ML-r²SCAN+rVV10 predicts that bilayer ZrTeSe (remark: this method failed a lab check) has a work of separation W_sep of 0.295 J/m².
ML-r²SCAN+rVV10 predicts that BaPSe3 in bilayer form (remark: this method failed a lab check) has a work of separation W_sep of 0.252 J/m².
ML-r²SCAN+rVV10 predicts that BaInF4 in bilayer form (remark: this method failed a lab check) has a work of separation W_sep of 0.338 J/m².
ML-r²SCAN+rVV10 gives Ta4Co2PdSe12 in bilayer form (remark: this method failed a lab check) a work of separation W_sep of 0.340 J/m².
ML-r²SCAN+rVV10 predicts that bilayer TaV2S2 (remark: this method failed a lab check) has a work of separation W_sep of 0.445 J/m².
ML-r²SCAN+rVV10 gives LiTcO2F4 in bilayer form (remark: this method failed a lab check) a work of separation W_sep of 0.287 J/m².
ML-r²SCAN+rVV10 predicts that TiTeS in bilayer form (remark: this method failed a lab check) has a work of separation W_sep of 0.319 J/m².
ML-r²SCAN+rVV10 predicts that bilayer Bi2Se3 (remark: this method failed a lab check) has a work of separation W_sep of 0.287 J/m².
ML-r²SCAN+rVV10 gives Lu2NCl2 in bilayer form (remark: this method failed a lab check) a work of separation W_sep of 0.243 J/m².
ML-r²SCAN+rVV10 gives bilayer GeCl(OH) (remark: this method failed a lab check) a work of separation W_sep of 0.293 J/m².
ML-r²SCAN+rVV10 gives bilayer Pd2BiNb2 (remark: this method failed a lab check) a work of separation W_sep of 0.452 J/m².
ML-r²SCAN+rVV10 predicts that NbZnS4 in bilayer form (remark: this method failed a lab check) has a work of separation W_sep of 0.340 J/m².